Properties predicted by machine learning for possibly hypothetical materials.

We ran ML-r²SCAN+rVV10 on monoclinic TlCrAs2O7 in #5 and found that its energy distance to the next-lowest conduction band with the same spin orientation is 0.27 eV.
When trigonal NaTlMnCl6 in #163 is calculated with ML-r²SCAN+U, the energy distance to the next-lowest conduction band with the same spin orientation is 0.21 eV.
We ran ML-r2SCAN meta-GGA on monoclinic Na2Cu2NpS4 in #12 and found that its energy distance to the next-lowest conduction band with the same spin orientation is 0.06 eV.
We ran ML-r²SCAN+U on triclinic lanthanum orthochromite in #2 and found that its energy distance to the next-lowest conduction band with the same spin orientation is 0.07 eV.
When NH4VBr3 in P63 is calculated with ML-r²SCAN+U+rVV10, the energy distance to the next-lowest conduction band with the same spin orientation is 0.00 eV.
When monoclinic Li2Fe(O2)(PO4) in #11 is calculated with ML-r²SCAN+U, the energy distance to the next-lowest conduction band with the same spin orientation is 0.02 eV.
We ran ML-r²SCAN+U on FeGa2(SbO4)3 in C2 and found that its energy distance to the next-lowest conduction band with the same spin orientation is 0.40 eV.
We ran ML-r²SCAN+U on monoclinic K2NiF8 in #14 and found that its energy distance to the next-lowest conduction band with the same spin orientation is 0.01 eV.
We ran ML-r2SCAN meta-GGA on triclinic K2CuSi4O10 in #2 and found that its energy distance to the next-lowest conduction band with the same spin orientation is 0.60 eV.
We ran ML-r²SCAN+U+rVV10 on orthorhombic Mn3La2Se4Br4 in #64 and found that its energy distance to the next-lowest conduction band with the same spin orientation is 0.03 eV.
When monoclinic CaMoBO5 in #15 is calculated with ML-r²SCAN+U, the energy distance to the next-lowest conduction band with the same spin orientation is 0.04 eV.
When monoclinic C14H6ZnCuN2O8 in #14 is calculated with ML-r²SCAN+rVV10, the energy distance to the next-lowest conduction band with the same spin orientation is 0.01 eV.
When tetragonal SrCaMnNbO6 in #119 is calculated with ML-r²SCAN+U, the energy distance to the next-lowest conduction band with the same spin orientation is 1.31 eV.
We ran ML-r²SCAN+U on orthorhombic Cs2LiCeF6 in #71 and found that its energy distance to the next-lowest conduction band with the same spin orientation is 0.01 eV.
When monoclinic CdBa2MnBr8 in #10 is calculated with ML-r²SCAN+U+rVV10, the energy distance to the next-lowest conduction band with the same spin orientation is 0.39 eV.
We ran ML-r²SCAN+U+rVV10 on monoclinic RbMnBr4 in #15 and found that its energy distance to the next-lowest conduction band with the same spin orientation is 0.03 eV.